{"formula": "Li2CrAg2SO8", "sg": "R3", "xc": "ML-DFT-r2SCAN", "high-frequency dielectric constant": 3.91}